Predictions of a model fitted to DFT for materials that may not exist.

When CdTe(001) contacted by ScCu is calculated with ML-DFT (r2SCAN), the energy per unit interface area is -0.5 J m⁻².
We ran ML-r2SCAN+rVV10 on the barium gadolinium oxide BaGdO [#123] and found that its bulk modulus B_0 is 35 GPa.